Estimates from a network trained on simulations for known or invented materials (not first-principles results):

Calculations on PrNd$_2$Mn$_3$N$_6$(1 1 2) in No. 107 with ML-GGA-PBEsol yield a WF of 3.53 eV.

With ML-r²SCAN, we obtain for Y$_2$ZnIn(1 1 1) in No. 225 a surface energy γ of 1.22 J m⁻².

With ML-r2SCAN+U, we obtain for KTl$_2$MoF$_6$(1 0 0) in No. 225 an ionization energy of 4.79 eV.

With ML-r²SCAN, we obtain for HgBe$_2$S$_3$(0 1 0) in No. 9 an ionization energy of 6.37 eV.

With ML-r²SCAN, we obtain for non-crystalline Te–Ti–O–N (18.6 at.% Te, 16.5 at.% Ti, 54.5 at.% O and 10.4 at.% N) (remark: a learned potential made the glass) a formation energy per atom of -1.86 eV atom⁻¹.

Calculations on Fm-3m PtIn2(111) on F-43m InP(110) with ML-r2SCAN+rVV10 (remark: this method failed a lab check) yield a work of separation of 1.05 J m⁻².

Calculations on Bi$_2$GaSe$_3$(0 1 0) in No. 9 with ML-r²SCAN yield a WF of 4.38 eV.

With an ML model of the study of a defect (r2SCAN, against HSE06's band edges), we obtain for a N-on-S substitution in Cu$_2$CdSiS$_4$ in No. 7 (remark: further charges may be stable) an E$_{form}$ (mid-gap Fermi level, growth conditions favoring the defect) of 2.04 eV.

Calculations on a F-on-O substitution in lutetium orthoniobate in No. 15 with ML-r2SCAN with HSE06 band edges (remark: further charges may be stable) yield a (+1/0) CTL above the VBM of 4.03 eV.

With ML-r2SCAN and r2SCAN+rVV10, we obtain for C$_6$H$_{10}$N$_4$O$_8$Te$_2$Fe in No. 2 a static relative permittivity of 6.49.

Calculations on Mg$_2$Ir$_2$Sn in No. 71 with ML-r²SCAN yield a plasma frequency of 5.32 eV.

With ML-r²SCAN, we obtain for Sc$_4$Pd$_2$SbIn in No. 166 a plasma frequency of 3.23 eV.

With ML-r²SCAN, we obtain for Li$_2$Y$_9$Co$_6$Ag$_3$Hg$_4$ in No. 164 a plasma frequency of 2.23 eV.

Calculations on Ta$_4$ZnC$_3$ in No. 194 with ML-r²SCAN yield an electron-phonon resistivity at 300 K of 49 micro-ohm cm.

Calculations on SrPdTeO$_6$ in No. 163 with ML-r²SCAN yield a static relative permittivity of 9.6.

With ML-r²SCAN, we obtain for Nb3Pb on amorphous SiO2 (remark: a learned potential made the glass; this method failed a lab check) an effective work function of the metal on the dielectric of 4.22 eV.